Rough figures, taken from calculations and perturbed at random.

Here the peak energy of the highest guest-atom jump for the Al–vacancy pair moving on the B sublattice in zincblende BN (#216, 3- charge state) is given by approximate r²SCAN as about 0.94 eV.
The interface segregation energy E$_{seg}$ with respect to bulk Ge for substitutional P on Ge or Si sites at the Ge/Si(001) interface (0.84×10¹⁴ atoms/cm²), according to approximate r²SCAN, is -0.26 eV.
Within the approximate HSE approximation, the E$_b$ (neutral pair from neutral constituents, isolated defects minus complex) for a Ge–B defect pair (Ge$_\text{C}$–B$_\text{C}$) in C (#227) takes the value about 0.8 eV.
For a vacancy–Mg defect pair (V$_\text{Al}$–Mg$_\text{Al}$) in sapphire (Al$_2$O$_3$) (remark: Mg_Al–v_Al(+2) can rearrange into a lower defect; the host may rearrange around Mg_Al–v_Al(+2); Mg_Al–v_Al(+1) can rearrange into a lower defect; the host may rearrange around Mg_Al–v_Al(+1); Mg_Al–v_Al can rearrange into a lower defect), approximate HSE gives the (+2/+1) defect level above the top of the valence band as about 0.78 eV.
According to approximate r²SCAN, the 3D migration energy barrier E$_m$ for Na$_\text{i}$ migration in ordered zincblende Si$_{0.5}$Ge$_{0.5}$ (#216, 1+ charge state) equals 0.98 eV.
The band offset CBM(Ta$_{0.8}$La$_{0.2}$O$_{2.3}$) − CBM(4H-SiC) that approximate r²SCAN with hybrid band edges assigns to amorphous Ta$_{0.8}$La$_{0.2}$O$_{2.3}$/4H-SiC (remark: a learned potential made the glass; this method failed a lab check: barrier for electrons) is 0.5 eV.
The approximate r²SCAN+rVV10 work of interfacial separation for Nb(110)/PrOBr(001) (remark: this method failed a lab check: work of separation) is about 1.2 J m⁻².
Note that the approximate r²SCAN segregation energy from bulk GaAs for beryllium sitting on aluminum or gallium sites where the AlAs layer meets the underlying GaAs(001) (1.56×10¹⁴ atoms/cm²) is 0.0 eV.
With approximate r²SCAN, the upper limit of the migration energy for three-dimensional diffusion for the N–vacancy pair moving on the C sublattice in 4H-SiC (#186, 1- charge state) is about 5.09 eV.
System: a Sc–Mg defect pair (Sc$_\text{Si}$–Mg$_\text{Si}$) in 4H-SiC; functional: approximate HSE; E$_b$ (Fermi energy at the valence band edge, isolated defects minus complex): 0.3 eV.
For a vacancy–Al defect pair (V$_\text{Sc}$–Al$_\text{Sc}$) in C-type Sc$_2$O$_3$, we find the approximate HSE E$_b$ (neutral pair from neutral constituents, isolated defects minus complex) to be 0.28 eV.
Note that the approximate r²SCAN solute energy within In$_{0.25}$Ga$_{0.75}$As referenced to that within GaAs for interfacial As-site S in the In$_{0.25}$Ga$_{0.75}$As/GaAs(001) heterostructure (1.56×10¹⁴ atoms/cm²) is -0.1 eV.
The (+1/0) defect level above the top of the valence band that approximate HSE assigns to Li on Ga's site next to Mn on Ga's site in wurtzite GaN (P63mc) is about 0.1 eV.
Modelling tin sitting on gallium or indium sites where the In$_{0.5}$Ga$_{0.5}$As layer meets the underlying InP(001) (1.43×10¹⁴ atoms/cm²) with approximate HSE, one finds that the segregation energy from bulk In$_{0.5}$Ga$_{0.5}$As is 0.01 eV.
For the E$_b$ (Fermi energy at the valence band edge, isolated defects minus complex) for a Si–Si defect pair (Si$_\text{In}$–Si$_\text{In}$) in InP, the approximate HSE value is -0.64 eV.
Modelling a Hf–Al defect pair (Hf$_\text{Si}$–Al$_\text{Si}$) in β-Si$_3$N$_4$ with approximate HSE, one finds that the E$_b$ (neutral pair from neutral constituents, isolated defects minus complex) is 0.62 eV.
We report the approximate r²SCAN segregation energy from bulk Si$_{0.5}$Ge$_{0.5}$ for interstitial Na at the Si$_{0.5}$Ge$_{0.5}$/Si(111) interface (1.95×10¹⁴ atoms/cm²) (remark: the alloy is an ordered stand-in) as -0.04 eV.
